{"formula": "ordered K0.5Li1.5PbF6", "sg": "Pm", "xc": "ML-r²SCAN", "maximum thickness-shear electromechanical coupling coefficient k² [%]": 3.0}
{"formula": "Ba2La3H13", "sg": "P1", "xc": "ML-r²SCAN", "maximum thickness-shear electromechanical coupling coefficient k² [%]": 3.1}
{"formula": "Ca3 N4 Sn1 Sr1", "sg": "Cm", "xc": "ML-r²SCAN", "maximum thickness-shear electromechanical coupling coefficient k² [%]": 13.3}
{"formula": "Cr1 Cu3 S4 Sc6 Te9", "sg": "P1", "xc": "ML-r²SCAN", "maximum thickness-shear electromechanical coupling coefficient k² [%]": 0.6}
{"formula": "In1 Nd3 S7 Zn1", "sg": "P63", "xc": "ML-r2SCAN and HSE06", "maximum thickness-shear electromechanical coupling coefficient k² [%]": 9.9}
{"formula": "O1 Te4 Zn5", "sg": "Imm2", "xc": "ML-r2SCAN+rVV10 and r2SCAN", "maximum thickness-shear electromechanical coupling coefficient k² [%]": 0.9}
{"formula": "TiWFe4BeSi", "sg": "I41md", "xc": "ML-r²SCAN", "maximum thickness-shear electromechanical coupling coefficient k² [%]": 0.4}
{"formula": "Mn1 Mo1 O6 Os1", "sg": "P42nm", "xc": "ML-r2SCAN+U and HSE06", "maximum thickness-shear electromechanical coupling coefficient k² [%]": 1.1}